Learned estimates of DFT results for known or invented materials

We ran ML-r2SCAN+rVV10 on LaBe4O5(OH)4·7H2O (P-1) and found that its electron effective mass m* is 3.6 m0. When CsTl<sub>2</sub>Cl<sub>3</sub> (cesium thallium chloride) (I4/mmm) is calculated with ML-r2SCAN+rVV10, the electron effective mass m* is 0.54 m0.